Estimated by a model fitted to DFT

crystal, symmetry, case, functional, remark, result
α-Al₂O₃, -, substitutional chlorine impurity at the oxygen site neighboring a substitutional barium impurity at the aluminum site (Cl_O–Ba_Al), ML-estimated HSE, -, pair binding energy for neutral pair from neutral constituents (positive if bound) 7.78 eV
m-ZrO₂, -, substitutional tungsten impurity at the zirconium site neighboring a substitutional lutetium impurity at the zirconium site (W_Zr–Lu_Zr), estimated HSE, shallow levels aren't counted, donor ionization energy (+1/0) 2.06 eV
tetragonal rutile SnO₂, -, substitutional selenium impurity at the oxygen site neighboring a substitutional chlorine impurity at the oxygen site (Se_O–Cl_O), ML-HSE, -, pair binding energy for neutral pair from neutral constituents (positive if bound) 0.22 eV
SiC, P63mc, "N migration by the vacancy mechanism, 4H, on C's site, paired with a vacancy of C, charge 0", surrogate HSE, -, migration barrier 3.82 eV
AlN, -, nitrogen vacancy neighboring a substitutional molybdenum impurity at the aluminum site (V_N–Mo_Al), surrogate HSE, -, pair binding energy for Mo_Al⁺³ + V_N⁺¹ -> (Mo_Al-V_N)⁺⁴ (positive if bound) -1.03 eV
diamond-cubic Ge, Fd-3m, Se on Ge's site next to Sr on Ge's site, ML-HSE, shallow levels aren't counted, (+2/+1) double donor level above the valence band 0.01 eV
hexagonal La2O3, P-3m1, Y on La's site next to interstitial Ni, estimated HSE, shallow levels aren't counted, (−1/−2) double acceptor level below the conduction band 0.26 eV
bixbyite In₂O₃, -, interstitial hydrogen neighboring a substitutional molybdenum impurity at the indium site (Hᵢ–Mo_In), ML-estimated HSE, shallow levels aren't counted, (+2/+1) double donor level above the valence band 2.59 eV